At the ML-r2SCAN meta-GGA level, a-GeO₂-TeO₂-WO₃-La₂O₃ (25.6 mol% TeO₂, 20.5 mol% WO₃ and 2.6 mol% La₂O₃, balance GeO₂) (remark: a learned potential made the glass) shows a zero-frequency dielectric constant of 11.1.